Machine-learning estimates, not calculations

## wurtzite beryllium oxide, Mo_{Be}–B_{Be} complex
surrogate HSE06 results
pair binding energy (neutral defects, > 0 is attractive): 1.77 eV